Estimates for ideal, clean interfaces

crystal & method & remark & work of separation [J/m²] \\
\hline
W₅Si₃(101)/ZrB₂(0001) & ML-r2SCAN+rVV10 & - & 4.74 \\
TiSe(101̄0)/Zr₃O(0001) & ML-r2SCAN+rVV10 & - & 2.53 \\
Ge₂As₂Te₅(0001)/Mg₂NF(101) & ML-r2SCAN+rVV10 & - & 0.44 \\
Ba₂ZnAs₂(010)/Sr₃SiO₅(101) & ML-r2SCAN+rVV10 & - & 0.84 \\
I4/mcm Zr2Ni(110) on Cmcm TaB(001) & ML-r2SCAN+rVV10 & - & 4.7 \\
BaBr₂(100)/Ca₂Ge(011) & ML-r2SCAN+rVV10 & - & 0.54 \\
LaB₆(111)/Ag₃Sn(100) & ML-r2SCAN+rVV10 & - & 1.29 \\
Ag₂O(100)/ThCu₂P₂(0001) & ML-r2SCAN+rVV10 & - & 1.45 \\
LaSn₃(100)/CaIn₂P₂(0001) & ML-r2SCAN+rVV10 & this method failed a lab check: work of separation & 1.72 \\
PtSi(101)/LuPd(110) & ML-r2SCAN+rVV10 & - & 2.99 \\
FePt(001)/MgGeAs₂(110) & ML-r2SCAN+rVV10 & this method failed a lab check: work of separation & 2.8 \\
Nb₃Se₄(101̄0)/FeAl₆(100) & ML-r2SCAN+rVV10 & - & 1.47 \\